Estimates, from a fitted model

For each compound: ML-estimated volume per atom [Å³]; ML-estimated Debye temperature [K]
CrTaSe4, 20.9 210
Te5 Zr3, 28.2 214
Ni1 Sc3, 20.4 295
Cl3 In1 Pd1, 24.9 152
Na4GeS4, 22.6 277
H8Ge4Br2O, 16.25 178
C4 Fe1 Na1 O4 (Pbcm), 16.12 322
Ge1 K2 O13 V4, 15.46 359
Li2Tl2GeS6, 23.3 203
KH₄C₃O₅Se (P-1), 11.84 256
Ba6 Cr2 Li2 N8 O1, 17.76 283
Bi1 Ni1 O8 Ta2 (C2/c), 11.99 382
Sr2Cd3Ga5Bi3O17, 14.37 315
K1 O8 Sc1 W2 (C2/c), 13.01 330
Cl3 Eu1 K4 O20 S2, 15.13 251
Ni1 O5 Sr1 Y2, 13.00 420